Estimates for ideal, clean interfaces

ML-r2SCAN+rVV10 run on P63/mmc Mg(10-10) on Fm-3m LaMg3(111) finished: work of separation = 1.6 J m-2
ML-r2SCAN+rVV10 run on I4/mmm Tb2O2Te(102) on P-3m1 Ag2BaS2(0001) finished: work of separation = 0.8 J m-2
ML-r2SCAN+rVV10 run on CuZn(110) bonded to TiSi2(010) (C49 type) (remark: this method has passed no lab check, and failed one on pairs that react) finished: work of separation = 3.3 J m-2
ML-r2SCAN+rVV10 run on GeO2(10-10) [P3121]/Bi2Te2Se(0001) [R-3m] junction finished: work of separation = 0.6 J m-2
ML-r2SCAN+rVV10 run on Zr9S2(001) [I41/amd]/Nb3Al2C(100) [P4132] junction finished: work of separation = 4.1 J m-2
ML-r2SCAN+rVV10 run on Pd3Te2(010) [Cmcm]/Ba3V2O8(01-12) [R-3m] junction (remark: this method failed a lab check: work of separation) finished: work of separation = 0.7 J m-2
ML-r2SCAN+rVV10 run on Pd7Se4(110) [P21212]/AlTi4N3(0001) [P63/mmc] junction finished: work of separation = 4.4 J m-2
ML-r2SCAN+rVV10 run on I4/mmm HfH2(101) on P-3m1 MgI2(0001) (remark: this method failed a lab check: work of separation) finished: work of separation = 0.2 J m-2
ML-r2SCAN+rVV10 run on R-3m LiPb(10-11) on I-4 Zr3Te(100) finished: work of separation = 1.8 J m-2
ML-r2SCAN+rVV10 run on RuAl(111) [Pm-3m]/TaIrTe4(001) [Pmn21] junction finished: work of separation = 1.8 J m-2
ML-r2SCAN+rVV10 run on Na(110) bonded to zircon-type YVO4(110) (remark: this method failed a lab check: a work of adhesion's change between two substrates) finished: work of separation = 0.7 J m-2
ML-r2SCAN+rVV10 run on P63/mcm Ti5Si3(0001) on I4/mmm Pa(101) finished: work of separation = 3.4 J m-2
ML-r2SCAN+rVV10 run on Cm AlGa3N4(010) [wurtzite (11-20)] on C2/c NdNbO4(010) finished: work of separation = 2 J m-2
ML-r2SCAN+rVV10 run on InTe(110) [Fm-3m]/PtSn2(110) [Fm-3m] junction finished: work of separation = 1 J m-2
ML-r2SCAN+rVV10 run on Ti5Al2C3(0001) [R-3m]/LaAlO3(11-20) [R-3c] junction (remark: this method failed a lab check: work of separation) finished: work of separation = 2.5 J m-2
ML-r2SCAN+rVV10 run on IrSi(010) [Pnma]/Tm(0001) [P63/mmc] junction finished: work of separation = 4.2 J m-2